Machine-learning estimates, not calculations

diamond cubic Si (Fd-3m), Pd_Si-S_Si complex; estimated HSE06; binding energy for all-neutral constituents: 1.77 eV
wurtzite GaN, Lu substituting for Ga paired with the Li interstitial at nearest-neighbour distance; ML-HSE06; binding energy for E_F pinned at mid-gap: 0.1 eV
4H-SiC (P63mc), As substituting for Si paired with one S atom in place of a host C atom at nearest-neighbour distance; ML-predicted HSE06; energy gain upon As_Si(+1) + S_C(0) → As_Si–S_C(+1): 1.05 eV
HfO2 (Pca21), W on the Hf sublattice and C occupying one O site on neighbouring sites; ML-HSE06; E_B (neutral): 3.14 eV
α-quartz SiO2, Li on Si's site next to a vacancy of O; ML-predicted HSE06; binding energy of the complex formed via Li_Si(-1) + v_O(+2) → Li_Si–v_O(+1): 5 eV
θ-Al2O3, C_O-N_O pair; surrogate HSE06; fixed-charge binding energy for C_O(+3) + N_O(0) → C_O–N_O(+3): 3.89 eV